Approximate values: calculated results with some random noise added.

For the metastable (0/−) level relative to the valence band maximum of the N_O–N_O complex in disilicon dinitride oxide (Si₂N₂O) (Cmc2₁), approximate HSE06 yields 2.61 eV.
The approximate r2SCAN number for the energy of segregation from the silicon interior to the interface of Br as an interstitial at the interface of Ge on Si(110) (1.59×10¹⁴ per cm²) (remark: another sort of site lies lower) is -0.25 eV.
In the case of the NbN(101̄0) (P6̄m2)/LiTaO₃(112̄0) (R3c) interface (remark: this method failed a lab check: work of separation), the separation work from approximate r2SCAN+rVV10 is 1.48 J m⁻².
Here the energy of segregation from the germanium interior to the interface for O as an interstitial at the interface of Ge on Si(110) (1.59×10¹⁴ per cm²) is given by approximate r2SCAN as -1.6 eV.
The migration energy in the (0 0 1) plane obtained with approximate r2SCAN for germanium interstitial migration in bulk 2H-tungsten(IV) sulfide (q=0) (remark: r2SCAN's barrier changed by -0.12 eV from the smaller supercell to the larger, so it may not be converged in the cell's size) is about 0.4 eV.
Within the approximate r2SCAN+rVV10 with HSE06 band edges approximation, the conduction band step from RbYS₂ to Ta₂O₅ for the Ta₂O₅(100) (C2/c)/RbYS₂(101̄4) (R3̄m) heterojunction takes the value about -0.95 eV.
With exchange and correlation described by approximate r2SCAN, the three-dimensional diffusion barrier (upper limit) for chlorine interstitial migration in tetragonal zirconium(IV) oxide (q=+1) (remark: r2SCAN's barrier changed by -1.27 eV from the smaller supercell to the larger, so it may not be converged in the cell's size; With this defect the whole of the smaller supercell can distort from the tetragonal structure, and fall in r2SCAN by 1.2 eV) is about 2.0 eV.
The approximate r2SCAN number for the valence band step from GaN to Al₀.₂₅Ga₀.₇₅N of the Al₀.₂₅Ga₀.₇₅N/GaN(0001) heterojunction is about -0.21 eV.
The Eb (N_O⁺ + Si_La⁺ → (N_O–Si_La)²⁺, positive = bound) that approximate HSE06 assigns to the Si_La–N_O complex in hexagonal lanthanum sesquioxide (P3̄m1) (remark: the host may rearrange around N_O(+1)) is about 0.78 eV.
What does approximate r2SCAN give for the migration energy (Em) for three-dimensional transport of Zn migration by the interstitial mechanism in Cu2O (Pn-3m, cuprite, charge +2) (remark: In r2SCAN a form with the displaced host atom further from the guest, or the host further rearranged, lies up to 0.1 eV below the lowest compact form; The lowest form's or the saddle's largest moves, in the smaller cell and then in HSE06, add up to over 0.8 Å, so HSE06's value is less sure)? 0.76 eV.
For a vacancy of O next to a vacancy of O in HfZrO4 (Pc, an ordered alloy), the (4+/2+) level relative to the valence band maximum at the approximate PBE0 level of theory is 3.7 eV.
The short answer is that the approximate HSE06 highest saddle-point energy for solute jumps for N migration by the vacancy mechanism in GaAs (F-43m, zinc-blende, on As's site, paired with a vacancy of As, charge +1) is 3.3 eV.
[approximate HSE06] The Eb (neutral defects, positive = bound) for the S_O–Ga_Si complex in α-quartz silicon(IV) oxide is 2.56 eV.
Based on approximate HSE06, the Eb (neutral defects, positive = bound) for the Sc_Zr–Sc_Zr complex in monoclinic zirconium(IV) oxide is estimated at 1.23 eV.
